Crystal, Functional, Remark, Valence band offset (first layer relative to the second layer) [eV]
interface of β-AlIn₀.₂₅Ga₀.₇₅O₃ with β-AlGaO₃ on a (010) β-Al₀.₂₅In₀.₂₅Ga₁.₅O₃ substrate, an ML model of a dielectric-dependent hybrid + SOC, this method failed a lab check, -0.08
interface of PbZrO₃ with PbHf₀.₅Ge₀.₅O₃ on a (001) BaSnO₃ substrate, an ML model of a dielectric-dependent hybrid + SOC, this method failed a lab check, 0.09
interface of β-Al₀.₇₅In₀.₅Ga₀.₇₅O₃ with β-Al₀.₂₅In₀.₂₅Ga₁.₅O₃ on a (010) β-Al₁.₂₅In₀.₂₅Ga₀.₅O₃ substrate, an ML model of a dielectric-dependent hybrid + SOC, this method failed a lab check, 0.05
interface of PbSnO₃ with PbZrO₃ on a (001) Ba₀.₅Sr₀.₅Hf₀.₂₅Sn₀.₇₅O₃ substrate, an ML model of a dielectric-dependent hybrid + SOC, this method failed a lab check, -0.34
LaGa0.75In0.25O3/K0.5Ag0.5NbO3 on La0.5Bi0.5ScO3(001), an ML model of a dielectric-dependent hybrid + SOC, this method failed a lab check, -0.41
interface of KNbO₃ with BiScO₃ on a (001) BaSn₀.₅Ti₀.₅O₃ substrate, an ML model of a dielectric-dependent hybrid + SOC, this method failed a lab check, -0.46
interface of β-Al₀.₅In₀.₂₅Ga₁.₂₅O₃ with β-AlGaO₃ on a (001) β-Al₀.₅Ga₁.₅O₃ substrate, an ML model of a dielectric-dependent hybrid + SOC, this method failed a lab check, 0.21
SrSnO3/YScO3 on NaTaO3(001), an ML model of a dielectric-dependent hybrid + SOC, this method failed a lab check, -0.89
Ba0.5Sr0.5Sn0.25Ge0.75O3/BaTi0.75Ge0.25O3 on KTaO3(001), an ML model of a dielectric-dependent hybrid + SOC, this method failed a lab check, -0.03
interface of β-Al₀.₇₅In₀.₂₅GaO₃ with β-Al₁.₂₅In₀.₅Ga₀.₂₅O₃ on a (010) β-Ga₂O₃ substrate, an ML model of a dielectric-dependent hybrid + SOC, this method failed a lab check, 0.16
interface of NaTa₀.₅Nb₀.₅O₃ with KTa₀.₅Nb₀.₅O₃ on a (001) Ba₀.₅Pb₀.₅TiO₃ substrate, an ML model of a dielectric-dependent hybrid + SOC, this method failed a lab check, 0.01
Sr0.5Pb0.5SnO3/SrZrO3 on YAl0.25Lu0.75O3(001), an ML model of a dielectric-dependent hybrid + SOC, this method failed a lab check, 0.96